Calculated results with some random noise added

According to approximate HSE06, the first-neighbour pair formed by Zn occupying one In site and the F interstitial in bixbyite In2O3 (remark: Zn_In–F_i(+1) can rearrange into a lower defect; Zn_In–F_i(0) can rearrange into a lower defect; the host may rearrange around Zn_In–F_i(0); Zn_In–F_i can rearrange into a lower defect) has a +1/0 thermodynamic level (from VBM) of 0.93 eV.

At the approximate HSE06 level, one N atom in place of a host O atom paired with the Al-on-Y substitution at nearest-neighbour distance in cubic Y2O3 in Ia-3 shows a thermodynamic 0/-1 level above the valence band of 2.77 eV.